{"formula": "Sc2CoAs", "sg": "P21/m", "xc": "ML-r2SCAN", "phonon-limited resistivity at 300 K [μΩ cm]": 74}
{"formula": "gallium(III) sulfide (0001)", "sg": "#178", "xc": "ML-r2SCAN", "surface energy [J/m2]": 0.35}